Estimates for ideal, clean interfaces

[ML-predicted r²SCAN+rVV10] RuAl(110) deposited on TaGe2(10-11): ideal work of separation = 3.41 J/m2
[ML-predicted r²SCAN+rVV10] IrO2(110) deposited on CaBr2(100) (remark: this method failed a lab check: work of separation): ideal work of separation = 1.24 J/m2
[ML-predicted r²SCAN+rVV10] R-3c Ni3C(01-12) on Fm-3m Cu(100): ideal work of separation = 3.9 J/m2
[ML-predicted r²SCAN+rVV10] YPo(100) deposited on Mo3B2(201): ideal work of separation = 2.12 J/m2
[ML-predicted r²SCAN+rVV10] I41/a BaMoO4(001) on F-43m ZnSe(100): ideal work of separation = 0.72 J/m2
[ML-predicted r²SCAN+rVV10] TaSi2(0001) deposited on AlF3(0001) (remark: this method failed a lab check: work of separation): ideal work of separation = 0.86 J/m2
[ML-predicted r²SCAN+rVV10] ZrGeTe4(010) deposited on CuInS2(110): ideal work of separation = 0.35 J/m2
[ML-predicted r²SCAN+rVV10] Fm-3m Pb(111) on Pmc21 InGaN2(100) [wurtzite (11-20)] (remark: this method failed a lab check: work of separation): ideal work of separation = 1.35 J/m2